In place of calculations or measurements, all entries below give a machine-learned model's estimate of what the named method would yield. Some random noise has been added.

If you need the complex binding energy for neutral defects (positive = bound) for a Na interstitial defect next to Ti incorporated on the Ga sublattice in monoclinic Ga2O3, ML-HSE06 gives 0.8 eV.
Applied to a beryllium–manganese defect pair (Be_W–Mn_i) in 2H-tungsten diselenide (P6_3/mmc), ML-HSE06 gives the binding energy of the complex for neutral defects (positive = bound) as about 2.9 eV.
The ML-HSE06 data give the binding energy of the complex for neutral pair from neutral constituents (positive means attraction) for a pair made of a Sb-for-C substitution and the Al interstitial (Sb_C–Al_i) in 3C-CSi (F-43m) as -0.08 eV.
The Eb for neutral defects (isolated defects minus complex) for a nearest-neighbor Au_i–Pd_i pair in zinc monoxide, according to ML-HSE06, is about 1.7 eV.
Property: binding energy (positive if they attract) (between neutral defects); system: a vacancy of Hf next to Sb on Si's site in HfSiO4 (I41/amd); ML-HSE06 value: 5.85 eV.
The pair binding energy for neutral pair from neutral constituents (positive = bound) for interstitial F next to interstitial Pd in ZrSiO4 (I41/amd), according to ML-HSE06, is 4.4 eV.
